These notes report only estimates from a machine-learned model of what the named methods would give, not calculations or measurements. Some random noise has been added.

With ML-estimated r2SCAN+rVV10, the relaxed adhesion energy (work per area to split the interface, minimized over which surface keeps the impurity) for the Rh (001)/LaPO4 (010) stack with 0.17 ML of N between the layers (remark: this method failed a lab check: a work of adhesion's change between two substrates) is 0.72 J m⁻².
The predicted separation energy per unit area (after relaxation, impurity kept on the side that minimizes the energy) for a film of Ag (001) on Ta-terminated Ta2B (001) with a sheet density of 9.0e14 O atoms per cm² at the interface (remark: not checked against measurements), using ML-estimated r²SCAN, is 0.7 J m⁻².
In this work, the work of separation (relaxed, with the impurity staying on whichever surface gives the lower energy) for the Mo (110)/tetragonal zirconia-type ZrO2 (101) stack with S at an areal density of 5.9 nm^-2 between the layers (remark: not checked against measurements) at the ML-estimated r²SCAN level is about 0.2 J m⁻².
The ML-estimated r²SCAN prediction for the separation energy per unit area (after relaxation, impurity kept on the side that minimizes the energy) of the Cu (111)/B-terminated ReB2 (0001) junction incorporating Cl at a dose of 3.9e14 cm^-2 (remark: not checked against measurements) is 0.1 J m⁻².
With ML-estimated r²SCAN, the relaxed interfacial work of separation for an interface holding Cl at an areal density of 11.3 nm^-2 between Pt3Sn (111) and S-terminated Ti2SC (0001) (remark: not checked against measurements) is about 0.1 J m⁻².
Within the ML-estimated r2SCAN+rVV10 approximation, the relaxed film-substrate work of separation for Ru (0001) on Zr-terminated CaZrO3 (010) with C impurities at 1.1e15 cm⁻² between them (remark: this method failed a lab check: a work of adhesion's change between two substrates) takes the value 1.9 J m⁻².
Density functional theory with ML-estimated r²SCAN puts the relaxed adhesion energy (work per area to split the interface, minimized over which surface keeps the impurity) for the La (001)/Nb2C (01-11) junction incorporating a sheet density of 6.6e14 F atoms per cm² (remark: not checked against measurements) at about 1.7 J m⁻².
For the impurity-modified work of separation for W (110) on TaN-terminated Ta2N (10-11) with C impurities at 4.2e14 cm⁻² trapped beneath the film (remark: not checked against measurements), the ML-estimated r²SCAN value is 3.2 J m⁻².
The film-substrate work of separation (including relaxation, with the impurity remaining on the surface where it is more stable) that ML-estimated r2SCAN+rVV10 assigns to the Ti (0001)/Sr-terminated SrHfO3 (010) interface with H at a coverage of 1/4 ML (remark: this method failed a lab check: a work of adhesion's change between two substrates) is 1.9 J m⁻².
The ML-estimated r2SCAN+rVV10 functional places the relaxed work of separation (impurity left on the energetically preferred surface) for an overlayer of Cu (111) on Ti-terminated Ti2SC (0001) with a sheet density of 8.1e14 N atoms per cm² at the buried interface (remark: this method has passed no lab check, and failed one on pairs that react) at 2.3 J m⁻².
For the Ag (111)/ε-TaN-type TaN (10-11) interface with a sheet density of 1.0e15 B atoms per cm² (remark: this method has passed no lab check, and failed one on pairs that react), we find the ML-estimated r2SCAN+rVV10 relaxed work of separation to be 1.6 J m⁻².
For the relaxed separation work for a film of Ag (111) on IrO2 (110) with 4.3e14 atoms/cm² of Mg at the interface (remark: this method has passed no lab check, and failed one on pairs that react), the ML-estimated r2SCAN+rVV10 value is about 1.5 J m⁻².
